Machine-learning estimates for materials that may not exist (not simulated directly).

| Compound | Space group | Case | Theory | Remark | Result |
|---|---|---|---|---|---|
| amorphous Si77La23 oxide | - | - | an ML model of a learned potential | - | ρ 3.17 g cm⁻³ |
| AgCuRe2O8 | No. 12 | (40-1) face | ML-r2SCAN meta-GGA | - | surface formation energy 0.21 J m-2 |
| Li4SrN2 | No. 141 | - | ML-r2SCAN meta-GGA | - | low-frequency dielectric constant 11.9 |
| Ba2SrAg3 | No. 123 | - | ML-r2SCAN meta-GGA | - | unscreened plasma frequency 4.29 eV |
| Sr3Al3Ga5P10 | No. 195 | Ga on the P site | ML-r2SCAN with HSE06 band edges | further charges may be stable | (+1/0) level relative to the valence band maximum 0.53 eV |
| Ca3Zn4HgC3S6 | C2221 | As on S's site | an ML model of the study of a defect (r2SCAN+rVV10, against HSE06's band edges, with one trapped carrier's self-interaction removed) | further charges may be stable | ΔE_f of the defect at midgap under optimal growth conditions for its formation 1.47 eV |
| CoIBrN8O6F20 | No. 2 | - | ML-r2SCAN+rVV10 | without LO-TO splitting | highest optical phonon frequency at Γ 1953 cm-1 |
| Zr2Ti3Sb3N | No. 193 | (10-11) face | ML-r2SCAN meta-GGA | - | surface formation energy 0.97 J m-2 |
| ZrNb2SiO9 | No. 218 | - | ML-r2SCAN meta-GGA | - | electronic part of the relative permittivity at the r²SCAN level 4.29 |
| KClO2·3H2O | No. 2 | - | ML-r2SCAN+rVV10 | - | estimated band gap E_g 3.55 eV |
| amorphous La0.47Te0.4Ta0.13O1.83 | - | - | ML-HSE06 hybrid DFT | a learned potential made the glass | estimated band gap including tail states 4.12 eV |
| amorphous Sn0.05Se0.8S0.15 | - | - | ML-r2SCAN meta-GGA | a learned potential made the glass | total dielectric constant (electronic + ionic) 8.0 |
| VNi2/AlGaN2(10-10) interface | - | - | ML-r2SCAN meta-GGA | - | interfacial energy σ 1.89 J m-2 |
| K3NiOs2O9 | No. 164 | (10-10) face | ML-r2SCAN meta-GGA | - | work function 4.23 eV |
| Y2CoGeO6 | No. 14 | (20-1) face | ML-r2SCAN+U | - | surface formation energy 1.50 J m-2 |
| AuCu on Si(110), with segregated N | - | - | ML-r2SCAN meta-GGA | - | interfacial energy σ 0.46 J m-2 |
| GeHf3Zn6 | No. 12 | (001) face | ML-r2SCAN meta-GGA | - | work function 4.34 eV |
| Si0.21875Ge0.78125/Hg0.375Zn0.625S heterojunction on a (110) Ge substrate | - | - | ML-HSE06 + SOC | this method failed a lab check | hole barrier from Si0.21875Ge0.78125 into Hg0.375Zn0.625S 1.46 eV |
| Pd3Na2S2 | R-3m | (0001) surface | ML-r2SCAN meta-GGA | - | ΔE_S* (r2SCAN) -0.49 eV |
| Bi2Se3 monolayer in contact with Mg(10-10) | - | - | ML-r2SCAN+rVV10 with HSE06 band edges | this method failed a lab check | Schottky barrier height for electrons -0.87 eV |
| Cs5RbIn2Bi2As2 | C2/m | (100) surface | ML-r2SCAN+rVV10 | - | VBM depth below vacuum 2.07 eV |
| ZrS2 monolayer in contact with Ir(111) | - | - | ML-r2SCAN+rVV10 | - | ideal work of separation (unrelaxed) 1.67 J m-2 |
| Ti3MnN | No. 63 | (011) face | ML-r2SCAN meta-GGA | - | surface formation energy 2.07 J m-2 |
| Ba9Sn3N2 | No. 164 | (10-10) face | ML-r2SCAN meta-GGA | - | work function 2.50 eV |